Values estimated by a neural network for materials that may not exist.

We ran ML-r2SCAN on amorphous Sb25Ge15Si5S55 (remark: a learned potential made the glass) and found that its static dielectric constant is 13.8. When amorphous (GeO2)0.774(Y2O3)0.075(HfO2)0.151 is calculated with ML-r2SCAN (remark: a learned potential made the glass), the static dielectric constant is 9.9. We ran ML-r2SCAN on amorphous (SnO2)0.718(Al2O3)0.199(In2O3)0.083 (remark: a learned potential made the glass) and found that its static dielectric constant is 13.2. When amorphous Si0.56Al0.44O0.729N0.701 is calculated with ML-r2SCAN (remark: a learned potential made the glass), the static dielectric constant is 8.1. When amorphous Hf0.74Al0.26O0.955N0.61 is calculated with ML-r2SCAN (remark: a learned potential made the glass), the static dielectric constant is 20.3. When amorphous Zn80In11W9 oxide is calculated with ML-r2SCAN (remark: a learned potential made the glass), the static dielectric constant is 14.7. We ran ML-r2SCAN on amorphous Ge71Nb29 oxide (remark: a learned potential made the glass) and found that its static dielectric constant is 8.5. When amorphous Si69N18Mg13 oxynitride with 25% N is calculated with ML-r2SCAN (remark: a learned potential made the glass), the static dielectric constant is 6.66.